Estimated by a model fitted to DFT

crystal & space group & system & functional & result \\
\hline
monoclinic HfO2 & P21/c & Ca on Hf's site next to interstitial Mn & ML-HSE06 & complex binding energy for Ca$_{\mathrm{Hf}}^{2-}$ + Mn$_{\mathrm{i}}^{4+}$ -> (Ca$_{\mathrm{Hf}}$–Mn$_{\mathrm{i}}$)$^{2+}$ (> 0 is attractive) 2.6 eV \\
4H-SiC & P63mc & B on C's site next to Pd on C's site & ML-estimated HSE06 & complex binding energy for B$_{\mathrm{C}}^{-}$ + Pd$_{\mathrm{C}}^{0}$ -> (B$_{\mathrm{C}}$–Pd$_{\mathrm{C}}$)$^{-}$ (> 0 is attractive) 0.45 eV \\
α-aluminium oxide & - & C–Sn defect pair (C$_{\mathrm{Al}}$–Sn$_{\mathrm{Al}}$) & ML-HSE06 & complex binding energy for neutral pair from neutral constituents (> 0 is attractive) 2.26 eV \\